Predictions of a model fitted to DFT for materials that may not exist

Crystal	Symmetry	Method	k-linear spin-splitting coefficient of the valence band [eV Å]
Cu2MnGeS4	I-42m	ML-r²SCAN+SOC	0.0773
Ca5GeBr12	C2/m	ML-r²SCAN+SOC	0.0000
Au8H14Cl2B10	P-1, no. 2	ML-r²SCAN+SOC	0.0000
Rb6LiBeZn2H13	P1, no. 1	ML-r²SCAN+SOC	0.0832
K4NaZnB3Te2O14	P21	ML-r²SCAN+SOC	0.0691
MgCl2	R-3m	ML-r²SCAN+SOC	0.0000
Rb4SrCaBe4O8	C2/m, no. 12	ML-r²SCAN+SOC	0.0000
cesium sodium lithium bromide CsNa2LiBr4	Cmcm, no. 63	ML-r²SCAN+SOC	0.0000
rubidium oxide Rb2O	R-3m, no. 166	ML-r²SCAN+SOC	0.0000
Ba2Na3V3Au4O17	Pnma, no. 62	ML-r²SCAN+SOC	0.0000
rubidium lutetium beryllium selenide RbLuBeSe3	Cmcm, no. 63	ML-r²SCAN+SOC	0.0000
Sr2CdSbN	Cmc21	ML-r²SCAN+SOC	0.3674
K4PdSi2O7	P-1, no. 2	ML-r²SCAN+SOC	0.0000
lithium cadmium oxide Li2Cd3O4	R-3m, no. 166	ML-r²SCAN+SOC	0.0000
barium magnesium silver arsenide BaMgAg2As2	P-3m1, no. 164	ML-r²SCAN+SOC	0.0000
BiBaSbO6	P-31c, no. 163	ML-r²SCAN+SOC	0.0000